Predictions of a model fitted to DFT for possibly hypothetical materials (not simulated directly):

Crystal	Symmetry	Theory	Result
La3Rh2Zn7	R-3m	ML-r2SCAN meta-GGA	ρλ product along the best axis 15.2 ×10⁻¹⁶ Ω m²
C8H14ClW3O4S	P2_1	ML-r2SCAN+rVV10	estimated minimum direct energy gap 2.04 eV